Rough figures, taken from calculations and perturbed at random

approximate HSE06 predicts that arsenic replacing a silicon atom next to substitutional boron on the silicon sublattice in α-quartz SiO2 (remark: the host may rearrange around As_Si–B_Si(-2)) has a binding energy associated with As_Si(-1) + B_Si(-1) → As_Si–B_Si(-2) of -0.45 eV.
approximate HSE06 predicts that a single C atom replacing O and Si substituting for In side by side in bixbyite In2O3 (remark: C_O–Si_In(+3) has rearranged away from the named sites) has a charge-neutral pair binding energy of 1.33 eV.
approximate HSE06 gives La at a Zr site paired with substitutional Ta on the Hf sublattice in HfZrO4 (space group Pc) (an ordered alloy) a Fermi-level-dependent binding energy at mid-gap of 0.78 eV.
approximate HSE06 predicts that the Bi_Ge-Ga_Ge pair in germanium has a binding energy (positive if they attract) (Bi_Ge(+1) + Ga_Ge(-1) → Bi_Ge–Ga_Ge(0)) of 0.79 eV.
approximate HSE06 gives the first-neighbour pair formed by interstitial H and the H_i defect in zinc-blende GaAs an equilibrium binding energy at mid-gap of 1.69 eV.
approximate HSE06 gives Hf on Al's site next to Hf on Al's site in α-Al2O3 an energy gain upon Hf_Al(-1) + Hf_Al(0) → Hf_Al–Hf_Al(-1) of 1.93 eV.
approximate HSE06 predicts that Zn on Ga's site next to a vacancy of N in hexagonal GaN has a binding energy for Zn_Ga(-1) + v_N(+3) → Zn_Ga–v_N(+2) of 2.61 eV.
approximate HSE06 gives the nearest-neighbour configuration of a vacancy on the O sublattice and N occupying one O site in zircon-type HfSiO4 a fixed-charge binding energy (q = -3) of -0.68 eV.
approximate HSE06 predicts that the first-neighbour pair formed by Ti at a site normally held by Hf and a single Ba atom replacing Hf in monoclinic HfO2 (remark: the host may rearrange around Ba_Hf–Ti_Hf(0); the host may rearrange around Ba_Hf(0)) has a binding energy associated with Ba_Hf(0) + Ti_Hf(0) → Ba_Hf–Ti_Hf(0) of 1.12 eV.
approximate HSE06 predicts that a vacancy on the F site in fluorite CaF2 has a transition level above valence band (+1/0) of 7.3 eV.
approximate HSE06 predicts that a nearest-neighbor pair of Sn at a C site and S in place of one C atom in diamond (remark: S_C–Sn_C(-1) has rearranged away from the named sites; the host may rearrange around S_C–Sn_C(-1); S_C–Sn_C(-1) may not be converged; S_C–Sn_C(-2) has rearranged away from the named sites; the host may rearrange around S_C–Sn_C(-2); S_C–Sn_C(-2) may not be converged) has a thermodynamic -1/-2 level above the valence band of 5.11 eV.
approximate HSE06 gives the Se_Si-H_i pair in silicon a binding energy (positive if they attract) (Se_Si(+1) + H_i(-1) → Se_Si–H_i(0)) of 1.17 eV.
approximate HSE06 gives the P_Si-P_Si pair in beta-Si3N4 a transition level above valence band (+2/0) of 2.79 eV.
approximate HSE06 predicts that Al on Mg's site next to Al on Mg's site in periclase (MgO) has a neutral binding energy of -0.74 eV.
approximate HSE06 predicts that a single Mo vacancy in the first coordination shell of one W atom in place of a host Mo atom in 2H-MoS2 has a binding energy with pair and constituents neutral of -0.44 eV.
approximate r2SCAN predicts that the 0 state of the interstitial Cr atom in wurtzite BeO (unpaired electrons: 4) has a rate-limiting migration barrier (in all three dimensions) of 2.11 eV.
approximate HSE06 gives the B_Si-V_Si complex in 4H-SiC (remark: B_Si–v_Si can rearrange into a lower defect) a (-2/-3) level measured from the valence band maximum of 2.7 eV.
approximate HSE06 predicts that the Hf_La-V_La complex in hexagonal La2O3 (space group P-3m1) (remark: the host may rearrange around v_La(0)) has a complex binding energy, Hf_La(+1) + v_La(0) → Hf_La–v_La(+1) of 0.71 eV.
approximate HSE06 gives Mg on Ga's site next to Si on Ga's site in zinc-blende GaP a charge-neutral pair binding energy of 2.28 eV.
approximate HSE06 predicts that one C atom in place of a host O atom with substitutional Ta on the Zr site as its nearest neighbour in monoclinic ZrO2 (space group P21/c) (remark: the host may rearrange around C_O(+4)) has a complex binding energy, C_O(+4) + Ta_Zr(+1) → C_O–Ta_Zr(+5) of -0.25 eV.
approximate HSE06 predicts that a vacancy on the Cd site next to a vacancy on the Cd site in zinc-blende CdTe (remark: v_Cd–v_Cd(0) can rearrange into a lower defect; the host may rearrange around v_Cd–v_Cd(0); v_Cd–v_Cd can rearrange into a lower defect) has a transition level above valence band (0/-2) of 0.64 eV.
approximate HSE06 gives magnesium replacing a titanium atom next to niobium replacing a titanium atom in anatase TiO2 a complex binding energy with E_F at mid-gap of 0.38 eV.
approximate r2SCAN predicts that diffusing Ge interstitials in the +4 charge state in ZrSiO4 (zircon-type) (remark: r2SCAN's barrier changed by +0.51 eV from the smaller supercell to the larger, so it may not be converged in the cell's size) has a long-range migration barrier (along [0 0 1]) of 0.88 eV.
approximate HSE06 predicts that W at a site normally held by In and the Mg-on-Zn substitution side by side in crystalline InGaZnO4, with Ga and Zn ordered in rows has a binding energy associated with Mg_Zn(0) + W_In(+1) → Mg_Zn–W_In(+1) of -0.55 eV.
approximate HSE06 predicts that Al occupying one Sc site next to substitutional Al on the Sc site in cubic Sc2O3 (space group Ia-3) has a binding energy (Fermi level at mid-gap) of -0.03 eV.
approximate HSE06 gives the nearest-neighbour pair of Re on the W sublattice and one Cl atom in place of a host S atom in 2H-WS2 (space group P63/mmc) (remark: the donor level of Re_W is probably too deep) a fixed-charge binding energy (q = 0) of 1.25 eV.
approximate HSE06 predicts that a nearest-neighbor pair of carbon substituting for nitrogen and a boron atom occupying a silicon site in sinoite (Si2N2O) (remark: B_Si–C_N can rearrange into a lower defect) has a transition level above valence band (0/-1) of 0.99 eV.